Output of a DFT surrogate for possibly hypothetical materials:

When C15H9Br3N2O2 [P1] is calculated with ML-r2SCAN+rVV10, the vibrational energy at 0 K is 184 meV per atom.